Learned estimates of DFT results.

LiNi2Al4 (R-3m), (10-17) surface
functional: ML-r2SCAN meta-GGA
adsorption energy of NH3 by r2SCAN: -0.85 eV

cubic RuSi(100)/fcc Cu(100) interface, lattice match 3
functional: ML-r2SCAN+rVV10
remark: this method failed a lab check
work of separation: 3.31 J/m²

ZnBe4Se5 (I-4)
functional: ML-r2SCAN meta-GGA
electronic permittivity by r2SCAN: 5.76

Eu2CdAl5 (P4/mmm)
functional: ML-r2SCAN+rVV10
bulk modulus: 58 GPa

trigonal BaMg2As2(0001)/rhombohedral Al2O3(0001) junction
functional: ML-r2SCAN+rVV10 with HSE06 band edges
valence offset (film less substrate): 4.02 eV

YPd2Zn2 (I4/mmm, tetragonal)
functional: ML-r2SCAN meta-GGA
formation energy: -0.67 eV per atom

Bi(0001) contact to TiS3 monolayer
functional: ML-r2SCAN+rVV10
unrelaxed work of separation: 0.35 J/m²

Fm-3m TiN(100) on Cmce CaSiN2(010)
functional: ML-r2SCAN+rVV10 with HSE06 band edges
remark: this method failed a lab check
electron barrier: 2.74 eV

Ta2Ru2WO11 (P-1, triclinic)
functional: ML-HSE06 hybrid DFT
predicted band gap: 1.10 eV

solid solution of magnesium in titanium at a temperature of 400 K
functional: ML-r2SCAN meta-GGA
free energy of segregation to grain boundaries: -0.17 eV

solid solution of molybdenum in aluminum at a temperature of 650 K
functional: ML-r2SCAN meta-GGA
free energy of segregation to grain boundaries: -0.34 eV

Cu6V4S9 (P1, triclinic), Si_V defect
functional: ML-r2SCAN with HSE06 band edges
remark: further charges may be stable
transition level above valence band (0/-1): 0.74 eV